Approximate values from a learned model for known or invented materials (not first-principles results):

| compound | functional | remark | φBn [eV] |
|---|---|---|---|
| InSe (0001) [P6₃/mmc] contacted by ZrN (100) | ML-r²SCAN+rVV10 with HSE06 band edges | this method failed a lab check | 0.2 |
| ferroelectric orthorhombic ZrO₂ (100) contacted by HfTe₃ (001) | ML-r²SCAN+rVV10 with HSE06 band edges | this method failed a lab check | 2.4 |
| SrCuAs (10-10) contacted by hexagonal NbN (10-10) | ML-r²SCAN+rVV10 with HSE06 band edges | this method failed a lab check | 0.7 |
| R3m NiS(11-20) on C2/m Al2O3(100) | ML-r²SCAN+rVV10 with HSE06 band edges | this method failed a lab check | 4.1 |
| MgSe (100) contacted by Ta₂C (0001) | ML-r²SCAN+rVV10 with HSE06 band edges | this method failed a lab check | -0.3 |
| hexagonal ZnS (10-10) [4H polytype] contacted by LaSe (100) | ML-r²SCAN+rVV10 with HSE06 band edges | this method failed a lab check | 0.7 |
| BeSe (100) contacted by Sb (0001) | ML-r²SCAN+rVV10 with HSE06 band edges | this method failed a lab check | 2.3 |
| Ca₃GeO (001) contacted by CoSi₂ (110) | ML-r²SCAN+rVV10 with HSE06 band edges | this method failed a lab check | 0.8 |
| Rb₃AuO (110) contacted by Co₂Si (001) | ML-r²SCAN+rVV10 with HSE06 band edges | this method failed a lab check | 0.6 |
| Li₂S (110) contacted by FeAl₃Si₂ (001) | ML-r²SCAN+rVV10 with HSE06 band edges | this method failed a lab check | 1.3 |
| Y₃Al₅O₁₂ (100) contacted by TaAs₂ (100) | ML-r²SCAN+rVV10 with HSE06 band edges | this method failed a lab check | 2.4 |
| Cmcm ZrSi2(001) on Pa-3 MgSe2(100) | ML-r²SCAN+rVV10 with HSE06 band edges | this method failed a lab check | 1.7 |
| P21/c MoO2(10-1) on Fd-3m C(110), fit 3 | ML-r²SCAN+rVV10 with HSE06 band edges | this method failed a lab check | 4.1 |
| AlInP₂ (100) [zincblende (110)] contacted by PtGe (001) | ML-r²SCAN+rVV10 with HSE06 band edges | this method failed a lab check | 1.2 |
| Zn₂PN₃ (100) contacted by Ta (110) | ML-r²SCAN+rVV10 with HSE06 band edges | this method failed a lab check | 1.6 |
| ZnSiO₃ (100) contacted by HgIn (01-12) | ML-r²SCAN+rVV10 with HSE06 band edges | this method failed a lab check | 1.9 |